Estimates for ideal, clean interfaces

P-3c1 Mg4Nb2O9(0001) on F-43m BN(111)B / ML-predicted r²SCAN+rVV10 / separation work: 2.43 J m-2
spinel ZnAl$_2$S$_4$(100) covered by cubic Sc$_2$O$_3$(100) / ML-predicted r²SCAN+rVV10 / separation work: 2.14 J m-2
film of Al$_3$Sc(111) on BaO-terminated BaZrO$_3$(001) (cubic perovskite type) / ML-predicted r²SCAN+rVV10 (remark: this method failed a lab check: a work of adhesion's change between two substrates) / ideal work of separation (W$_{sep}$): 0.84 J m-2
R-3m PdCoO2(01-15) on R-3m B13C2(0001) / ML-predicted r²SCAN+rVV10 / separation work: 3.31 J m-2
cubic LaH$_2$(111) covered by orthorhombic HfTe$_5$(010) / ML-predicted r²SCAN+rVV10 / separation work: 1.43 J m-2
trigonal CaCd$_2$P$_2$(10-11) covered by fcc Pt(110) / ML-predicted r²SCAN+rVV10 (remark: this method failed a lab check: work of separation) / separation work: 2.95 J m-2
cubic ScAuSn(110) covered by orthorhombic ZrGe$_2$(010) / ML-predicted r²SCAN+rVV10 (remark: this method failed a lab check: work of separation) / separation work: 2.3 J m-2
P-3m1 SiTe2(10-10) on C2/c Nb2O5(111) / ML-predicted r²SCAN+rVV10 (remark: this method failed a lab check: work of separation) / separation work: 0.3 J m-2
R-3m Bi2Se3(0001) on Pnma NdGaO3(110) / ML-predicted r²SCAN+rVV10 / separation work: 0.39 J m-2
orthorhombic Ru$_5$Si$_3$(110) covered by C15 NdPt$_2$(100) / ML-predicted r²SCAN+rVV10 / separation work: 3.7 J m-2
I4/mmm Y2BiO2(001) on R-3m Bi4Se3(0001) / ML-predicted r²SCAN+rVV10 / separation work: 2.56 J m-2
cubic GeTe(110) covered by tetragonal YSi$_2$(101) / ML-predicted r²SCAN+rVV10 (remark: this method failed a lab check: work of separation) / separation work: 1 J m-2
Ti(0001) on Si-ended Mo5Si3(110) (W5Si3 structure) / ML-predicted r²SCAN+rVV10 (remark: this method has passed no lab check, and failed one on pairs that react) / ideal work of separation (W$_{sep}$): 4.65 J m-2
cubic RuAl(100) covered by rhombohedral Y$_2$C(0001) / ML-predicted r²SCAN+rVV10 / separation work: 3.99 J m-2
tetragonal Zr$_3$GeO$_8$(103) covered by hexagonal Sc$_5$Ge$_3$(10-10) / ML-predicted r²SCAN+rVV10 (remark: this method failed a lab check: work of separation) / separation work: 3.39 J m-2
Fm-3m Ca(110) on P6322 Ni3N(0001) / ML-predicted r²SCAN+rVV10 / separation work: 3.21 J m-2